Rough figures, taken from calculations and perturbed at random

The first-neighbour pair formed by Cd occupying one In site and a single S atom replacing P in zinc-blende InP was studied in approximate HSE06, where its binding energy of the neutral pair equals 1.64 eV.
The S_O–V_O complex in charge state +2 in SnO2 (rutile) was studied in approximate HSE06, where its hopping barrier for long-range diffusion (along [0 0 1]) equals 2.16 eV.
Within approximate HSE06, a single Y atom replacing Zr as a nearest neighbour of the F_O substitutional defect in Hf0.5Zr0.5O2 in hafnia's polar orthorhombic form, with Hf and Zr in alternate (001) planes is found to have a (0/-2) level measured from the valence band maximum of 5.72 eV.
A vacancy on the O sublattice directly beside substitutional N on the O site in rutile GeO2 was studied in approximate HSE06, where its +1/-1 level relative to the VBM equals 3.06 eV.
Ca on Al's site next to La on Al's site in sapphire (Al2O3) was studied in approximate HSE06 (remark: the host may rearrange around Ca_Al–La_Al(+1)), where its association energy for Ca_Al(0) + La_Al(+1) → Ca_Al–La_Al(+1) equals 0.95 eV.
Within approximate HSE06, the N_C-P_C pair in 4H-SiC is found to have a pair binding energy (N_C(+1) + P_C(+1) + e⁻ → N_C–P_C(+1)) of 0.02 eV.
Within approximate HSE06, substitutional F on the O sublattice next to La replacing a Hf atom in ferroelectric orthorhombic HfO2 is found to have a 0/-2 charge-state transition energy above the VBM of 5.63 eV.
Within approximate r2SCAN, interstitial potassium diffusion in HfSiO4 (space group I41/amd) (zircon-type, charge +1) is found to have an activation energy for migration (along [0 0 1]) of 0.06 eV.
Within approximate HSE06, a vacancy on the Ge sublattice adjacent to the P_Ge substitutional defect in zinc-blende SiGe (an ordered alloy) (remark: P_Ge–v_Ge(+1) can rearrange into a lower defect; P_Ge–v_Ge(0) can rearrange into a lower defect; P_Ge–v_Ge can rearrange into a lower defect) is found to have a thermodynamic +1/0 level above the valence band of 0.23 eV.
Within approximate HSE06, the Hf_Ga-O_i pair in beta-Ga2O3 (space group C2/m) is found to have an energy released by the reaction Hf_Ga(+1) + O_i(-2) → Hf_Ga–O_i(-1) of 1.72 eV.
Interstitial Cr in charge state +2 in BN (zinc-blende, unpaired electrons: 2) was studied in approximate r2SCAN, where its long-range migration barrier (in all three dimensions) equals 1.9 eV.
Within approximate r2SCAN, K in interstitial configuration in the +1 charge state in SnO (tetragonal) is found to have a long-range migration barrier (within the (0 0 1) plane) of 0.72 eV.